Estimates for ideal, clean interfaces

Zr5Si3 (10-10) on top of cubic GaN (110) / estimated r²SCAN+rVV10 (remark: this method failed a lab check: work of separation) / work of separation 3.47 J/m²
TaSi2 (10-10) on top of CdTe (110) / estimated r²SCAN+rVV10 (remark: this method failed a lab check: work of separation) / work of separation 1.42 J/m²
ScPt3 (100) on top of ScSe (100) / estimated r²SCAN+rVV10 / work of separation 3.17 J/m²
Bi2Te3 (0001) on top of Nd2O2Se (0001) / estimated r²SCAN+rVV10 / work of separation 0.42 J/m²
P63/mmc Os(10-10) on R-3m RbSmO2(10-11) / estimated r²SCAN+rVV10 (remark: this method failed a lab check: work of separation) / work of separation 1.31 J/m²
Li2Te (111) on top of Ho2O2Se (0001) / estimated r²SCAN+rVV10 / work of separation 0.5 J/m²
Ti (10-11) on top of Nb3B2 (111) / estimated r²SCAN+rVV10 / work of separation 5.32 J/m²
SnS (100) on top of InF3 (10-11) / estimated r²SCAN+rVV10 / work of separation 0.49 J/m²
RbErO2 (0001) on top of InF3 (01-12) / estimated r²SCAN+rVV10 / work of separation 0.57 J/m²
ScPd3 (111) on top of In (110) / estimated r²SCAN+rVV10 / work of separation 2.45 J/m²
Hf2Te (001) on top of MnGa (001) / estimated r²SCAN+rVV10 / work of separation 2.03 J/m²
Fm-3m CaS(100) on P21/m ZrSe3(001) / estimated r²SCAN+rVV10 / work of separation 0.34 J/m²
Rh (111) coating on ZnAl2O4 (001) / estimated r²SCAN+rVV10 (remark: this method failed a lab check: a work of adhesion's change between two substrates) / work of separation 1.32 J/m²
ScB12 (110) on top of Si (110) / estimated r²SCAN+rVV10 (remark: this method failed a lab check: work of separation) / work of separation 3.43 J/m²
MoC (10-10) on top of Os (10-10) / estimated r²SCAN+rVV10 / work of separation 5.69 J/m²
TiSi (210) on top of TaN (10-10) (P-62m) / estimated r²SCAN+rVV10 / work of separation 3.58 J/m²
Fm-3m Al(111) on P-3m1 SnS2(0001) / estimated r²SCAN+rVV10 (remark: this method failed a lab check: work of separation) / work of separation 1.5 J/m²
SrPd5 (0001) on top of Nb2AlC (0001) / estimated r²SCAN+rVV10 / work of separation 5.42 J/m²
Fd-3m PrMg2(111) on Im-3m Fe(111) / estimated r²SCAN+rVV10 / work of separation 3.06 J/m²
NbRu (111) on top of cubic ZnS (100) / estimated r²SCAN+rVV10 (remark: this method failed a lab check: work of separation) / work of separation 2.52 J/m²
ScGe (111) on top of WP2 (021) / estimated r²SCAN+rVV10 / work of separation 1.8 J/m²
Ir (001) coating on IrO2 (100) / estimated r²SCAN+rVV10 (remark: this method has passed no lab check, and failed one on pairs that react) / work of separation 3.47 J/m²
TiB2 (10-11) on top of MnF2 (100) / estimated r²SCAN+rVV10 (remark: this method failed a lab check: work of separation) / work of separation 1.26 J/m²
V3Sn (100) on top of HgIn (01-12) / estimated r²SCAN+rVV10 / work of separation 2.18 J/m²
Fm-3m Pb(100) on Fm-3m SrCl2(111) / estimated r²SCAN+rVV10 (remark: this method failed a lab check: work of separation) / work of separation 0.21 J/m²
P63/mmc WB2(0001) on R-3m Bi(0001) / estimated r²SCAN+rVV10 / work of separation 1.56 J/m²
ZnSiAs2 (110) on top of Cu3VSe4 (110) / estimated r²SCAN+rVV10 / work of separation 0.8 J/m²
NbC (100) on top of Zr2Ni (101) / estimated r²SCAN+rVV10 / work of separation 3.29 J/m²
Nb5Te4 (110) on top of VTc (111) / estimated r²SCAN+rVV10 / work of separation 2.3 J/m²
Tm (0001) on top of MgI2 (0001) / estimated r²SCAN+rVV10 (remark: this method failed a lab check: work of separation) / work of separation 0.55 J/m²
ZrSi2 (010) on top of InGaAs2 (001) [zincblende (100)] / estimated r²SCAN+rVV10 (remark: this method failed a lab check: work of separation) / work of separation 2.11 J/m²
Pd2B (101) on top of WSe2 (0001) / estimated r²SCAN+rVV10 (remark: this method failed a lab check: work of separation) / work of separation 0.76 J/m²